| Crystal | Space group | System | Method | Remark | Result |
|---|---|---|---|---|---|
| SrTiO3 | R-3c | (11-20) surface | ML-r2SCAN | - | surface energy per unit area 1.21 J/m2 |
| AuIrIn | F-43m | - | ML-r2SCAN | - | estimated E_gap 0.00 eV |
| YCu2In2 | I4/mmm | Cu and In on each other's sites, charge: 0 | ML-r2SCAN | - | energy required to interchange two atoms on nearby lattice sites 0.64 eV |
| BeZnS2 | R3m | silicon replacing sulfur (Si_S) | an ML model of the study of a defect (r2SCAN, against HSE06's band edges) | further charges may be stable | defect formation energy E_f (E_F at midgap, most favorable chemical potentials) 3.20 eV |
| hexagonal Ta2GaC(0001) grown on orthorhombic MgSiN2(010) | - | - | ML-r2SCAN+rVV10 | this method failed a lab check | work of separation 2.91 J/m2 |
| HfK2Se3 | C2/m | - | ML-r2SCAN+rVV10 | - | average electron effective mass 1.01 m0 |
| cubic ZnSe(100)/monoclinic Ca3WO6(001) | - | - | ML-r2SCAN+rVV10 with HSE06 band edges | - | valence band discontinuity ΔE_v (positive if higher in the film) 2.39 eV |
| Al4InSb5 | Imm2 | iron replacing antimony (Fe_Sb) | ML-HSE06 | further charges may be stable | (-1/0) level relative to the valence band maximum 0.25 eV |